Surrogate-model predictions

Within surrogate HSE06, aluminum-site indium complexed with aluminum-site zinc in rhombohedral lanthanum aluminate in R-3c, #167 is found to have a binding energy (positive if they attract) (Fermi level at the valence band's top) of 0.06 eV. Al on Zn's site next to a vacancy of Zn in ZnTe in F-43m was studied in ML-predicted HSE06, where its binding energy (positive if they attract) (between neutral defects) equals 2.42 eV. Within surrogate HSE06, aluminum-site carbon complexed with aluminum-site silicon in wurtzite aluminum nitride in P6_3mc, #186 is found to have a binding energy (positive if they attract) (C_Al(-3) + Si_Al(-1) → C_Al–Si_Al(-4)) of 2.33 eV. Hafnium-site lanthanum complexed with an interstitial sodium atom in ordered Hf0.5Zr0.5O2 in Pc, #7 (ordered alloy) was studied in ML-estimated HSE06, where its binding energy (positive if they attract) (La_Hf(-1) + Na_i(+1) → La_Hf–Na_i(0)) equals 0.26 eV. Within ML-predicted HSE06, a copper substitutional complexed with an interstitial chlorine atom in diamond cubic silicon is found to have a binding energy (positive if they attract) (Cu_Si(-1) + Cl_i(+1) → Cu_Si–Cl_i(0)) of 1.43 eV. A hafnium vacancy complexed with an interstitial nitrogen atom in baddeleyite-type hafnium oxide was studied in ML-estimated HSE06, where its binding energy (positive if they attract) (v_Hf(-4) + N_i(+2) → v_Hf–N_i(-2)) equals 4.74 eV. Aluminum-site arsenic complexed with aluminum-site zinc in alpha-alumina in R-3c, #167 was studied in surrogate HSE06, where its binding energy (positive if they attract) (As_Al(+2) + Zn_Al(0) → As_Al–Zn_Al(+2)) equals 0.17 eV. Zirconium-site barium complexed with an interstitial iron atom in baddeleyite (zirconia) was studied in ML-HSE06, where its binding energy (positive if they attract) (Ba_Zr(-2) + Fe_i(0) → Ba_Zr–Fe_i(-2)) equals 0.36 eV.